These calculated values have been blurred a little, so none is exact

At the approximate HSE06 level, substitutional Si on the Hf site and substitutional Ti on the Hf site side by side in zircon-type HfSiO4 (remark: the host may rearrange around Si_Hf–Ti_Hf(+2); the host may rearrange around Si_Hf(+2)) shows a pair binding energy (Si_Hf(+2) + Ti_Hf(0) → Si_Hf–Ti_Hf(+2)) of 0.67 eV.
At the approximate DFT (r2SCAN) level, vanadium migration by the interstitial mechanism in BN in P63/mmc (hexagonal, charge +2, unpaired electrons: 3) shows an E_m in the (0 0 1) plane of 1.31 eV.